# Properties predicted by machine learning for real and hypothetical materials

[ML-r2SCAN] Ba2Ru3B5 in C2: absorption cross section per unit volume of a small sphere in water from 400 to 700 nm = 13.3 μm²/μm³
[ML-r2SCAN] ScZrAsS in R3m: absorption cross section per unit volume of a small sphere in water from 400 to 700 nm = 20.8 μm²/μm³
[ML-r2SCAN] CaIr2B2C in P-3m1: absorption cross section per unit volume of a small sphere in water from 400 to 700 nm = 16.7 μm²/μm³
[ML-r2SCAN] Pt3Se8 in Immm: absorption cross section per unit volume of a small sphere in water from 400 to 700 nm = 13.8 μm²/μm³
[ML-r2SCAN] Ru9CuAl2 in P4/mmm: absorption cross section per unit volume of a small sphere in water from 400 to 700 nm = 8.90 μm²/μm³
[ML-r2SCAN] FeIr2Al3 in P4/mmm: absorption cross section per unit volume of a small sphere in water from 400 to 700 nm = 15.0 μm²/μm³
[ML-r2SCAN] MgIn2Al in P4mm: absorption cross section per unit volume of a small sphere in water from 400 to 700 nm = 3.16 μm²/μm³
[ML-r2SCAN] Hf3PtN in Cmcm: absorption cross section per unit volume of a small sphere in water from 400 to 700 nm = 17.8 μm²/μm³